an AgInSe2 (103)/SiC (110) (F-43m) junction was studied in ML-r2SCAN+rVV10 with HSE06 band edges, where its VBO (AgInSe2 − SiC) equals 0.94 eV.
Within ML-r2SCAN+rVV10 with HSE06 band edges, a ZrSe3 (001)/Tm2O2Se (0001) (P-3m1) junction (remark: 4f levels left out) is found to have a VBO (ZrSe3 − Tm2O2Se) of -0.72 eV.
Within ML-r2SCAN+rVV10 with HSE06 band edges, an AlP (110)/YFeO3 (001) junction is found to have a VBO (AlP − YFeO3) of 1.93 eV.
Within ML-r2SCAN+rVV10 with HSE06 band edges, a MgSe2 (100)/Sc2O3 (110) junction is found to have a VBO (MgSe2 − Sc2O3) of 2.25 eV.
Within ML-r2SCAN+rVV10 with HSE06 band edges, a cubic ZnS (110)/LiI (110) junction is found to have a VBO (ZnS − LiI) of -0.05 eV.
Within ML-r2SCAN+rVV10 with HSE06 band edges, C2221 Y3TaO7(100) on P-1 Mg2V2O7(001) is found to have a VBO (Y3TaO7 − Mg2V2O7) of 1.19 eV.
Within ML-r2SCAN+rVV10 with HSE06 band edges, P42/nmc HfO2(001) on R-3c Ga2O3(10-11) is found to have a VBO (HfO2 − Ga2O3) of 0.09 eV.
Within ML-r2SCAN+rVV10 with HSE06 band edges, a MgSiN2 (010)/Ge2ON2 (010) junction is found to have a VBO (MgSiN2 − Ge2ON2) of 0.66 eV.
Within ML-r2SCAN+rVV10 with HSE06 band edges, an InSe (0001) (P6_3/mmc)/PbI2 (0001) [4H polytype] junction is found to have a VBO (InSe − PbI2) of 0.89 eV.
a LiCl (100)/Al5C3N (0001) junction was studied in ML-r2SCAN+rVV10 with HSE06 band edges, where its VBO (LiCl − Al5C3N) equals -3.15 eV.
Within ML-r2SCAN+rVV10 with HSE06 band edges, Pbam PbZrO3(001) on Fm-3m LiF(100) is found to have a VBO (PbZrO3 − LiF) of 3.66 eV.
Within ML-r2SCAN+rVV10 with HSE06 band edges, a Sr3P4 (010)/AlN (11-20) junction is found to have a VBO (Sr3P4 − AlN) of 2.26 eV.
Within ML-r2SCAN+rVV10 with HSE06 band edges, R-3m GeSb2Te4(0001) on Pn-3m SiC2N4(110) is found to have a VBO (GeSb2Te4 − SiC2N4) of 2.57 eV.
Within ML-r2SCAN+rVV10 with HSE06 band edges, a SiB3 (010)/BaSnO3 (100) junction is found to have a VBO (SiB3 − BaSnO3) of 2.09 eV.
a TiS2 (0001)/BaMg2Bi2 (0001) junction, fit 2 was studied in ML-r2SCAN+rVV10 with HSE06 band edges, where its VBO (TiS2 − BaMg2Bi2) equals -0.60 eV.
Within ML-r2SCAN+rVV10 with HSE06 band edges, I-42d CuBSe2(110) on Pn-3m Cu2O(110), fit 2 is found to have a VBO (CuBSe2 − Cu2O) of -0.26 eV.
a perovskite CaSnO3 (001)/NaBr (100) junction was studied in ML-r2SCAN+rVV10 with HSE06 band edges, where its VBO (CaSnO3 − NaBr) equals -0.14 eV.
a Cu2MgSiSe4 (010)/GeSb2Te4 (0001) junction was studied in ML-r2SCAN+rVV10 with HSE06 band edges, where its VBO (Cu2MgSiSe4 − GeSb2Te4) equals -0.93 eV.
Within ML-r2SCAN+rVV10 with HSE06 band edges, a LiBr (100)/Sr2B2O5 (001) junction is found to have a VBO (LiBr − Sr2B2O5) of 0.52 eV.
Within ML-r2SCAN+rVV10 with HSE06 band edges, a NiFe2O4 (100) [spinel (110)]/CsS (101) junction, fit 2 is found to have a VBO (NiFe2O4 − CsS) of -0.68 eV.
I-42d CuAlSe2(110) on Pn-3m Cu2O(111) was studied in ML-r2SCAN+rVV10 with HSE06 band edges, where its VBO (CuAlSe2 − Cu2O) equals -0.06 eV.
Within ML-r2SCAN+rVV10 with HSE06 band edges, a Cu2CdSiTe4 (103)/GaAs (110) junction is found to have a VBO (Cu2CdSiTe4 − GaAs) of 0.07 eV.
a Li3TaO4 (001)/SrCaSi (001) junction was studied in ML-r2SCAN+rVV10 with HSE06 band edges, where its VBO (Li3TaO4 − SrCaSi) equals -4.86 eV.
Within ML-r2SCAN+rVV10 with HSE06 band edges, a CaCl2 (010)/Si (111) junction, fit 2 is found to have a VBO (CaCl2 − Si) of -3.80 eV.